Learned estimates of DFT results for real and hypothetical materials (not calculations):

According to ML-HSE06 hybrid DFT, a silicon self-interstitial (Si$_\text{i}$) in SrSiO$_3$ (space group P$\bar{1}$) (remark: further charges may be stable) has a transition level above valence band (0/-1) of 4.8 eV. At the ML-r²SCAN+rVV10 level, amorphous 29.8Ga$_2$O$_3$-22.9In$_2$O$_3$-27.5GeO$_2$-19.8ZnO (mol%) (remark: a learned potential made the glass) shows a formation energy of -1.8 eV/atom. At the ML-r2SCAN meta-GGA level, TbLiSiS$_4$ (space group C2/m) shows a formation energy of -1.6 eV per atom. At the ML-r2SCAN meta-GGA level, Ba$_3$FeC$_3$N$_3$ (space group P6$_3$/m) shows a mean electron effective mass of 1.2 electron masses.